Learned estimates of DFT results for possibly hypothetical materials (not simulated directly):

Formula  Functional  Remark  Unrelaxed interfacial separation energy per unit area [J/m²]
amorphous HfSiO4–crystalline Au3Ni interface  ML-r²SCAN  a learned potential made the glass  0.41
amorphous ZrO2–Sr3Lu interface  ML-r²SCAN  a learned potential made the glass  3.53
TiV on amorphous HfO2 with 2 O/nm² between them  ML-r²SCAN  a learned potential made the glass  3.91
amorphous HfO2–Ni3Cu interface  ML-r²SCAN  a learned potential made the glass  1.83
amorphous ZrO2–RuRh interface  ML-r²SCAN  a learned potential made the glass  1.94
amorphous HfO2–crystalline Mo3ScN4 interface  ML-r²SCAN  a learned potential made the glass  2.17
amorphous Al2O3–crystalline Cu3ZrN4 interface, with 7 interfacial O atoms per nm²  ML-r²SCAN  a learned potential made the glass  2.50
amorphous HfO2–crystalline Zr3WC4 interface  ML-r²SCAN  a learned potential made the glass  1.79
amorphous ZrO2–largely disordered Be interface  ML-r²SCAN  a learned potential made the glass  2.70
amorphous Al2O3–crystalline Ag3Ti interface, with 2 interfacial O atoms per nm²  ML-r²SCAN  a learned potential made the glass  2.34
amorphous SiO2–V3Pb interface  ML-r²SCAN  a learned potential made the glass  0.23
NbRu on amorphous Al2O3  ML-r²SCAN  a learned potential made the glass  2.43